Calculated results with some random noise added

{"formula": "diamond cubic Si", "sg": "Fd-3m", "case": "Ge on Si's site next to Pt on Si's site", "xc": "approximate HSE06", "binding energy (positive if they attract) (Ge_Si(0) + Pt_Si(0) → Ge_Si–Pt_Si(0)) [eV]": 0.53}
{"formula": "h-boron nitride", "sg": "P63/mmc", "case": "pair made of a N antisite on the B site and O on the N site", "xc": "approximate HSE06", "remark": "N_B(+2) may not be converged", "binding energy (positive if they attract) (Fermi level at the valence band's top) [eV]": -1.43}
{"formula": "beta-gallia", "case": "pair made of Cl on the O site and Fe on the Ga site", "xc": "approximate HSE06", "binding energy (positive if they attract) (Cl_O(+1) + Fe_Ga(0) → Cl_O–Fe_Ga(+1)) [eV]": 0.33}
{"formula": "HfZrO4", "sg": "Pc", "case": "La on Zr's site next to a vacancy of O, an ordered alloy", "xc": "approximate HSE06", "remark": "the host may rearrange around La_Zr(+2)", "binding energy (positive if they attract) (Fermi level at the host's own trapped hole's level) [eV]": 0.78}
{"formula": "4H-silicon carbide", "case": "pair made of F on the C site and P on the Si site", "xc": "approximate HSE06", "binding energy (positive if they attract) (between neutral defects) [eV]": 1.82}
{"formula": "C", "sg": "Fd-3m", "case": "As on C's site next to S on C's site", "xc": "approximate HSE06", "binding energy (positive if they attract) (As_C(+1) + S_C(+1) → As_C–S_C(+2)) [eV]": -1.88}
{"formula": "c-indium sesquioxide", "case": "pair made of Sn on the In site and an In vacancy", "xc": "approximate HSE06", "binding energy (positive if they attract) (Sn_In(+1) + v_In(-3) → Sn_In–v_In(-2)) [eV]": 1.68}
{"formula": "magnesia", "case": "pair made of Li on the Mg site and Ti on the Mg site", "xc": "approximate HSE06", "binding energy (positive if they attract) (between neutral defects) [eV]": 5.15}
{"formula": "zinc-blende Si0.5Ge0.5", "case": "pair made of Sb on the Si site and Sb on the Si site, alloy in an ordered configuration", "xc": "approximate HSE06", "binding energy (positive if they attract) (Sb_Si(+1) + Sb_Si(+1) → Sb_Si–Sb_Si(+2)) [eV]": 0.18}
{"formula": "rutile GeO2", "sg": "P42/mnm", "case": "F on O's site next to Ga on Ge's site", "xc": "approximate HSE06", "binding energy (positive if they attract) (between neutral defects) [eV]": 3.96}
{"formula": "sapphire (aluminium oxide)", "case": "pair made of F on the O site and an Al vacancy", "xc": "approximate HSE06", "remark": "the host may rearrange around F_O–v_Al(+1); v_Al can rearrange into a lower defect", "binding energy (positive if they attract) (F_O(+1) + v_Al(0) → F_O–v_Al(+1)) [eV]": 1.61}
{"formula": "gallium(III) arsenide", "case": "pair made of Se on the As site and an As vacancy", "xc": "approximate HSE06", "remark": "the host may rearrange around Se_As–v_As(0); Se_As–v_As can rearrange into a lower defect; v_As can rearrange into a lower defect", "binding energy (positive if they attract) (Se_As(+1) + v_As(-1) → Se_As–v_As(0)) [eV]": 0.45}
{"formula": "low quartz (silicon dioxide)", "case": "pair made of C on the Si site and Sn on the Si site", "xc": "approximate HSE06", "remark": "the host may rearrange around C_Si–Sn_Si(-1)", "binding energy (positive if they attract) (C_Si(0) + Sn_Si(-1) → C_Si–Sn_Si(-1)) [eV]": 0.74}
{"formula": "diamond-cubic Ge", "sg": "Fd-3m", "case": "P on Ge's site next to a vacancy of Ge", "xc": "approximate HSE06", "binding energy (positive if they attract) (Fermi level at the conduction band's bottom) [eV]": 1.24}
{"formula": "monoclinic zirconium oxide", "sg": "P21/c", "case": "pair made of Al on the Zr site and an interstitial H atom", "xc": "approximate HSE06", "binding energy (positive if they attract) (Al_Zr(-1) + H_i(-1) → Al_Zr–H_i(-2)) [eV]": -0.3}
{"formula": "rhombohedral perovskite lanthanum aluminum oxide", "case": "pair made of Hf on the Al site and Sr on the La site", "xc": "approximate HSE06", "binding energy (positive if they attract) (Hf_Al(+1) + Sr_La(0) → Hf_Al–Sr_La(+1)) [eV]": 0.23}